Estimates, from a fitted model

ML-estimated indentation hardness [GPa]:
LaAsS$_{3}$ | 1.64
Ge$_{2}$Sb$_{3}$ | 2.75
Ta4AlSi2Ag | 11.3
Ta$_{0.3}$W$_{0.7}$C | 22.6
BWN | 28.2
Sr$_{3}$Ca$_{6}$In$_{4}$GaP$_{11}$ | 4.06
HfNbTaCrVC$_{5}$ | 25.1
Mn$_{2}$FePO$_{4}$ | 5.4
Lu$_{4}$CdS (F$\bar{4}$3m, no. 216) | 3.57
P$_{8}$Au$_{5}$ | 4.07
I$_{2}$PdGe$_{3}$ | 2.03
Ag3Se2 | 0.448
K$_{2}$PtTe$_{0.5}$O$_{1.5}$ | 2.52
Na$_{3}$Ta | 0.57
HfZrScNbV (Im-3m) | 3.09
LuPRh₃ | 5.7
Bi$_{9}$Ta$_{2}$FO$_{18}$ | 4.00
NiSbIr | 3.87
Sb3Cu | 3.11
cobalt monotelluride | 3.41
ScS$_{2}$H$_{7}$CNO$_{8}$ | 1.39
Ta0.9Zr0.1C | 23.6
vanadium(V) chloride | 0.98
germanium carbide | 24.4
GeZr$_{3}$C$_{2}$ | 4.12
Pt0.99Ge0.01S2 | 2.82
Ti0.16W0.84C | 28.9
AlCr$_{2}$N | 6.0
Ni$_{0.8}$Ir$_{0.2}$Rh | 1.76
Y2Pd6Cl | 3.09
TiGe$_{1.9}$Al$_{0.1}$ | 6.1
Gd2NdAs3 | 4.26